Estimates from a network trained on simulations for known or invented materials (not first-principles results)

At the ML-r²SCAN level, amorphous B66Si20In14 oxide (remark: a learned potential made the glass) shows a static relative permittivity of 5.0.
At the ML-r²SCAN level, tetragonal KNaMgSnSe4 in I-4 shows a high-frequency dielectric constant ε∞ (r2SCAN) of 4.7.